Machine-learning estimates, not calculations

compound, space group, system, functional, remark, result
zinc-blende ZnS, F-43m, "nearest-neighbor pair of an extra, interstitial Mn atom and substitutional Nb on the Zn sublattice", ML-predicted HSE06, -, association energy for Nb_Zn(-1) + Mn_i(0) → Nb_Zn–Mn_i(-1) 0.9 eV
α-Al2O3, -, complex of As substituting for O and Fe on the Al site, estimated HSE06, -, fixed-charge binding energy for As_O(+2) + Fe_Al(0) → As_O–Fe_Al(+2) 1.44 eV
monoclinic HfO2, -, nearest-neighbor pair of a Cu_i interstitial and Al at a Hf site, ML-estimated HSE06, shallow levels aren't counted, E_C − ε(+1/0) 2.82 eV
4H-SiC, P63mc, Ga on C's site next to N on Si's site, ML-predicted HSE06, -, defect-pair binding energy for Ga_C(-1) + N_Si(-1) → Ga_C–N_Si(-2) 1.28 eV
InGaZnO4, P2/m, "Ta on the In site next to a Cr interstitial, an ordered alloy", estimated HSE06, shallow levels aren't counted, +4/+3 thermodynamic level (from VBM) 1.45 eV
zinc-blende SiGe, F-43m, "one Ag atom in place of a host Ge atom paired with the Cd_Ge substitutional defect at nearest-neighbour distance, an ordered alloy", ML-HSE06, shallow levels aren't counted, E(-2/-3) − E_VBM 1.02 eV
wurtzite GaN, -, Ga monovacancy adjacent to the Ba-on-Ga substitution, ML-HSE06, -, neutral binding energy 2.88 eV
HfZrO4, Pc, "Sr on Zr's site next to interstitial Na, an ordered alloy", surrogate HSE06, shallow levels aren't counted, +1/-1 thermodynamic level (from VBM) 1.12 eV
CdTe, F-43m, "Mn atom at an interstitial site carrying total charge +3, zinc-blende", estimated r2SCAN, -, activation energy for migration 0.73 eV
silicon, -, first-neighbour pair formed by the Se_Si substitutional defect and a single Cr interstitial, ML-HSE06, shallow levels aren't counted, +2/+1 level relative to the VBM 0.23 eV
"In0.5Ga0.5As, with In and Ga in alternate (001) planes (the real alloy is mostly random)", -, interstitial Fe next to Sn on the In sublattice, ML-estimated HSE06, -, binding energy (attraction positive) for Sn_In(+1) + Fe_i(0) → Sn_In–Fe_i(+1) 0.01 eV
wurtzite BeO, "P63mc, #186", "interstitial vanadium diffusion, q = +5", estimated HSE06, -, migration barrier 2.79 eV
tetragonal SrTiO3, -, Cl_O-Te_O pair, ML-HSE06, -, binding energy (positive if they attract) (Cl_O(+1) + Te_O(+2) → Cl_O–Te_O(+3)) 0.04 eV
zinc-blende GaAs, -, O replacing an As atom beside Ag replacing a Ga atom, ML-HSE06, -, energy gain upon Ag_Ga(-2) + O_As(+1) → Ag_Ga–O_As(-1) 1.51 eV
GeO2, -, "Be_Ge-V_Ge pair in the -6 charge state, rutile", estimated r2SCAN, -, migration barrier 2.21 eV
TiO2, P42/mnm, "Ru migration by the interstitial mechanism, rutile, charge 0", ML-estimated HSE06, -, migration energy 1.32 eV
Ti, -, "As_Ti–V_Ti complex, hcp", ML-estimated r2SCAN, -, hopping barrier for long-range diffusion 1.01 eV
hexagonal La2O3, -, complex of carbon on the oxygen site and yttrium replacing a lanthanum atom, ML-HSE06, shallow levels aren't counted, ε(0/-1) measured down from the conduction band edge 2.07 eV
β-Ga2O3, -, first-neighbour pair formed by one Si atom in place of a host O atom and the Co_i defect, surrogate HSE06, shallow levels aren't counted, +2/+1 level below the conduction band minimum 1.73 eV
diamond, -, Bi_C-H_i complex, surrogate HSE06, shallow levels aren't counted, transition level above valence band (-1/-2) 5.15 eV
zinc-blende InP, -, Fe on In's site next to a vacancy of In, estimated HSE06, -, equilibrium binding energy at mid-gap 0.19 eV
GaSb, F-43m, "migration of interstitial W, zinc-blende, charge +2", surrogate r2SCAN, -, long-range migration barrier 1.24 eV
β-Si3N4, P63/m, In_Si-C_i complex, ML-HSE06, -, binding energy (positive if they attract) (In_Si(-1) + C_i(0) → In_Si–C_i(-1)) 0.36 eV
2H-AlN, -, Cl on N's site next to O on N's site, ML-estimated HSE06, -, fixed-charge binding energy for Cl_N(0) + O_N(+1) → Cl_N–O_N(+1) 1 eV
baddeleyite (ZrO2), -, complex of an Y atom occupying a Zr site and a Zr vacancy, ML-estimated HSE06, -, binding energy (positive if they attract) (between neutral defects) 0.03 eV
ZnTe, F-43m, "Mo(i) [+4], zinc-blende", ML-predicted r2SCAN, -, long-range migration barrier 1.43 eV
bixbyite Sc2O3, -, Re on the Sc site paired with a Sc vacancy [-4], ML-predicted r2SCAN, -, long-range migration barrier 2.79 eV
TiSi2, Fddd, "Zn migration by the vacancy mechanism, C54, on Si's site, paired with a vacancy of Si", ML-predicted r2SCAN, -, migration energy 1.06 eV
zinc-blende AlAs, F-43m, Li on Al's site next to N on As's site, ML-predicted HSE06, -, binding energy of the -2 complex 0.65 eV
cubic In2O3, -, Cl_i interstitial paired with interstitial F, ML-estimated HSE06, -, binding energy when E_F lies at the conduction band's bottom 0.71 eV
zinc-blende GaP, -, vacancy-assisted Zr on Ga sites (with V_Ga) in the -2 charge state, estimated r2SCAN, -, hopping barrier for long-range diffusion 2.16 eV
rutile SnO2, P42/mnm, Cl_O-V_Sn pair, ML-predicted HSE06, shallow levels aren't counted, -2/-3 charge-state transition energy above the VBM 2.38 eV